Properties predicted by machine learning for real and hypothetical materials

Calculations on WFe2B3 [Cmcm, #63] with ML-r²SCAN yield a hydrostatic bulk modulus of 273 GPa.